Surrogate-model predictions

## ScB2 (10-11) (P6/mmm) on a TiW (100) (Fd-3m) [bcc (100)] substrate
ML-r2SCAN+rVV10 results
ideal work of separation: 3.7 J m-2

## P-3m1 Nd2O2Se(0001) on P-3m1 CaMg2Bi2(0001)
ML-r2SCAN+rVV10 results
ideal work of separation: 0.95 J m-2